Co15P16As (Cm); ML-r2SCAN meta-GGA; formation enthalpy: -0.5 eV per atom